{"formula": "Ag₃₉Al₃₁Pb₃₀ glass", "xc": "ML-r2SCAN+rVV10", "remark": "a learned potential made the glass", "formation energy [eV atom⁻¹]": 0.00}
{"formula": "amorphous Pt92H8 at 1.898 g/cm³", "xc": "ML-r2SCAN+rVV10", "remark": "a learned potential made the glass", "formation energy [eV atom⁻¹]": -0.01}
{"formula": "Pb₀.₅₉Y₀.₄₁O₁.₁₁₇N₀.₀₅₉ glass", "xc": "ML-r2SCAN+rVV10", "remark": "a learned potential made the glass", "formation energy [eV atom⁻¹]": -2.27}
{"formula": "93SiO₂·7Na₂O glass", "xc": "ML-r2SCAN+rVV10", "remark": "a learned potential made the glass", "formation energy [eV atom⁻¹]": -2.93}
{"formula": "amorphous Hf84Zr16 oxynitride with 50% N", "xc": "ML-r2SCAN+rVV10", "remark": "a learned potential made the glass", "formation energy [eV atom⁻¹]": -2.69}
{"formula": "amorphous Bi50Ni39Te11 oxide", "xc": "ML-r2SCAN+rVV10", "remark": "a learned potential made the glass", "formation energy [eV atom⁻¹]": -1.33}
{"formula": "In₃₃Ge₂₈Te₃₉ glass", "xc": "ML-r2SCAN+rVV10", "remark": "a learned potential made the glass", "formation energy [eV atom⁻¹]": -0.09}
{"formula": "Si₈₅N₁₅ glass (ρ = 2.615 g/cm³)", "xc": "ML-r2SCAN+rVV10", "remark": "a learned potential made the glass", "formation energy [eV atom⁻¹]": -0.01}
{"formula": "32.5La₂O₃·38.4MgO·29.1ZrO₂ glass", "xc": "ML-r2SCAN+rVV10", "remark": "a learned potential made the glass", "formation energy [eV atom⁻¹]": -3.49}
{"formula": "amorphous Co77Si13Zr10 oxide", "xc": "ML-r2SCAN+rVV10", "remark": "a learned potential made the glass", "formation energy [eV atom⁻¹]": -2.11}
{"formula": "amorphous N34C45Al21 at 2.783 g/cm³", "xc": "ML-r2SCAN+rVV10", "remark": "a learned potential made the glass", "formation energy [eV atom⁻¹]": -0.41}
{"formula": "La₀.₄₈Sr₀.₃₈Zr₀.₁₄O₀.₇₁₉N₀.₄₄₁ glass", "xc": "ML-r2SCAN+rVV10", "remark": "a learned potential made the glass", "formation energy [eV atom⁻¹]": -2.53}